Estimates, from a fitted model

# ML-estimated zero-frequency dielectric constant
La6P3S4Br | 18.1
Hf0.94Nd0.06O1.943 | 20.9
Ca2MgCo3O7 | 12.4
BeScSiO4(OH) | 8.5
CsIO2 | 6.6
Er2BI9 | 6.4
Na2Ba2O3 | 18.9
BaK2Nb2O7 | 49.3
Ta4Pb2SO14 | 53
Cl3Cs0.7GeRb0.3 | 9.7
barium hydroxide iodide (Pnma) | 8.5
BaTbPO | 20.9
ZnCuS2 | 9.8
Gd0.2Zr0.8O1.94 | 23.2
Ba2Lu0.7Yb0.3NbCe0.018O6.04 | 36.4
K3GaS3 | 7.6